Machine-learning estimates, not calculations

formula  case  method  remark  acceptor level (0/-) above Ev [eV]
θ-Al2O3  Al-site Be paired with Al-site Zn  ML-predicted HSE06  shallow levels aren't counted  1.13